Surrogate-model predictions for materials that may not exist (not simulated directly):

## MoTiZrO$_{6}$ (I4$_{1}$/amd), calculated at 300 K
ML-r2SCAN+U results
median group speed of heat-conducting phonon modes: 3.95 km/s

## Ga$_{2}$W$_{2}$Sn (Fddd)
ML-r²SCAN results
ε″ (interband, 2 eV): 21.3